Calculated results with some random noise added

approximate HSE06 hybrid DFT run on wurtzite GaN (space group P63mc), F on N's site next to a vacancy of Ga finished: (0/+) donor level above the valence band = 1.34 eV
approximate HSE06 hybrid DFT run on bixbyite indium oxide, defect pair of a substitutional Mo impurity at the In site and a substitutional Al impurity at the In site finished: (2+/3+) triple donor level above the valence band = 1.54 eV